## KHF2 (space group I4/mcm, #140), Mg interstitial
ML-DD-RSH-CAM results
remark: further charges may be stable
transition level above valence band (0/-1): 9.34 eV

## ZrS3 (space group Cmcm, #63), P-on-S substitution
ML-HSE06 results
remark: further charges may be stable
transition level above valence band (0/-1): 1.19 eV

## AlCa3As3 (space group Pnma, #62), As antisite on the Al site
ML-HSE06 results
remark: further charges may be stable
transition level above valence band (0/-1): 1.03 eV

## cubic CaF2, Li-on-Ca substitution
ML-r²SCAN with HSE06 band edges results
remark: further charges may be stable
transition level above valence band (0/-1): 2.35 eV

## Be2SiO4 (space group Pnnm, #58), H interstitial
ML-r²SCAN with HSE06 band edges results
remark: further charges may be stable
transition level above valence band (0/-1): 5.16 eV

## Ge4Te3Se (space group R3m, #160), Ti-on-Ge substitution
ML-HSE06 results
remark: further charges may be stable
transition level above valence band (0/-1): 0.27 eV

## Cd3ZnSe4 (space group I-42m), Cd on Se's site
ML-DD-RSH-CAM results
remark: further charges may be stable
transition level above valence band (0/-1): 2.50 eV

## Al2Ca4Si2O11 (space group C2, #5), vanadium-on-Al substitution
ML-r²SCAN with HSE06 band edges results
remark: further charges may be stable
transition level above valence band (0/-1): 4.77 eV

## In2Mg2Se3S (space group C2, #5), Zn-on-In substitution
ML-r²SCAN with HSE06 band edges results
remark: further charges may be stable
transition level above valence band (0/-1): 0.61 eV

## Bi2TeSe2 (space group R-3m, #166), Sn-on-Bi substitution
ML-r²SCAN+rVV10 with HSE06 band edges results
remark: further charges may be stable
transition level above valence band (0/-1): 0.37 eV

## InAl4Sb5 (space group Imm2), Mg on In's site
ML-HSE06 results
remark: further charges may be stable
transition level above valence band (0/-1): 0.03 eV

## Zn6Si3Sn6As3P13 (space group C2, #5), C-on-P substitution
ML-HSE06 results
remark: further charges may be stable
transition level above valence band (0/-1): 0.02 eV